junction between In0.75Al0.25As and Al0.5625Ga0.4375As on GaAs(001)
functional: ML-HSE06 + spin-orbit coupling
remark: this method failed a lab check
electron barrier from the first layer into the second: 0.6 eV

junction between Al0.6875Ga0.3125P and MgSe on GaP0.875Sb0.125(001)
functional: ML-HSE06 + spin-orbit coupling
remark: this method failed a lab check
electron barrier from the first layer into the second: 0.3 eV

junction between InP0.0625Sb0.9375 and In0.875Al0.125Sb on In0.75Ga0.25Sb(110)
functional: ML-HSE06 + spin-orbit coupling
remark: this method failed a lab check
electron barrier from the first layer into the second: 0.2 eV

InAs/In0.125Al0.875Sb on In0.375Al0.625Sb(001)
functional: ML-HSE06 + spin-orbit coupling
remark: this method failed a lab check
electron barrier from the first layer into the second: 1.5 eV

junction between Al0.1875Ga0.8125As0.375Sb0.625 and In0.4375Ga0.5625As0.25P0.75 on GaSb(001)
functional: ML-HSE06 + spin-orbit coupling
remark: this method failed a lab check
electron barrier from the first layer into the second: -0.3 eV

junction between Hg0.125Zn0.4375Cd0.4375S0.4375Te0.5625 and Hg0.3125Zn0.25Cd0.4375S on GaAs(110)
functional: ML-HSE06 + spin-orbit coupling
remark: this method failed a lab check
electron barrier from the first layer into the second: -0.6 eV

junction between Al0.1875Ga0.8125N and ZnO on GaN(0001)
functional: ML-HSE06 + spin-orbit coupling
remark: this method failed a lab check
electron barrier from the first layer into the second: -0.6 eV

GaAs0.0625P0.3125Sb0.625/AlAs0.8125P0.1875 on GaAs(110)
functional: ML-HSE06 + spin-orbit coupling
remark: this method failed a lab check
electron barrier from the first layer into the second: 0.0 eV

junction between GaAs0.3125Sb0.6875 and In0.125Al0.875As0.625Sb0.375 on GaAs(001)
functional: ML-HSE06 + spin-orbit coupling
remark: this method failed a lab check
electron barrier from the first layer into the second: -0.2 eV

Al0.375Ga0.625P/Al0.9375Ga0.0625P on Al0.1875Ga0.8125P(001)
functional: ML-HSE06 + spin-orbit coupling
remark: this method failed a lab check
electron barrier from the first layer into the second: -0.4 eV

junction between Al0.6875Ga0.3125As and In0.25Al0.625Ga0.125P on GaP(110)
functional: ML-HSE06 + spin-orbit coupling
remark: this method failed a lab check
electron barrier from the first layer into the second: 0.0 eV

Al0.125Ga0.875P/AlAs on GaAs0.25P0.75(001)
functional: ML-HSE06 + spin-orbit coupling
remark: this method failed a lab check
electron barrier from the first layer into the second: -0.3 eV